Machine-learning estimates, not calculations

[ML-HSE06] 4H-SiC, C-vacancy-assisted migration of C-site Re, q=+2: migration barrier = 5.03 eV
[ML-HSE06] HfSiO4 (I41/amd), Ta migration by the interstitial mechanism, zircon-type, charge +3: migration barrier = 0.77 eV
[estimated HSE06] BeO (P63mc), Hf migration by the interstitial mechanism, wurtzite, charge +4: migration barrier = 2.59 eV
[ML-predicted HSE06] ZrO2 (P42/nmc), C migration by the vacancy mechanism, tetragonal, on O's site, paired with a vacancy of O, charge -2: migration barrier = 2.88 eV
[ML-r2SCAN] HfO2 (P21/c), N migration by the interstitial mechanism, monoclinic, charge +3: migration barrier = 1.94 eV
[estimated HSE06] bixbyite Y2O3, Co hopping between interstitial positions, q=+2: migration barrier = 1.22 eV
[surrogate HSE06] θ-Al2O3, Sb hopping between interstitial positions, q=+1: migration barrier = 0.63 eV
[surrogate r2SCAN] zincblende BAs, Cr hopping between interstitial positions, q=+1: migration barrier = 1.89 eV
[estimated HSE06] BN (P63/mmc), Co migration by the interstitial mechanism, hexagonal, charge +1: migration barrier = 0.19 eV
[estimated r2SCAN] rutile GeO2, O-vacancy-assisted migration of O-site N, q=-1: migration barrier = 3.66 eV
[ML-estimated r2SCAN] AlAs, Ar hopping between interstitial positions, q=0: migration barrier = 1.13 eV
[estimated r2SCAN] Ga2O3 (C2/m), N migration by the interstitial mechanism, β-phase, charge -3: migration barrier = 1.4 eV